Neural-network predictions for real and hypothetical materials (not first-principles results)

ML-r²SCAN run on CuPtSe4 (copper platinum selenide) [P2/m] finished: reflectivity for light of wavelength 633 nm = 52 %
ML-r²SCAN run on Zr3GeCN [P-3m1] finished: reflectivity for light of wavelength 633 nm = 60 %
ML-r²SCAN run on Sr-Ag-Mn compound Sr3Ag3Mn2 [Cmcm] finished: reflectivity for light of wavelength 633 nm = 60 %
ML-r²SCAN run on YBa3As (yttrium barium arsenide) [I4mm] finished: reflectivity for light of wavelength 633 nm = 37 %
ML-r²SCAN run on Mn2SbPo [P-6m2] finished: reflectivity for light of wavelength 633 nm = 51 %
ML-r²SCAN+rVV10 run on Ba2Ag3AuAs4 [P-4m2] finished: reflectivity for light of wavelength 633 nm = 33 %
ML-r²SCAN run on Ba-Sr-Ce compound Ba3SrCe [Cmcm] finished: reflectivity for light of wavelength 633 nm = 59 %
ML-r²SCAN run on Ti-W-Cr compound TiWCr [I4mm] finished: reflectivity for light of wavelength 633 nm = 58 %